Machine-learning estimates (not calculations):

[ML-r2SCAN] Ca3PtO6 (R-3, #148): plasma frequency = 0.84 eV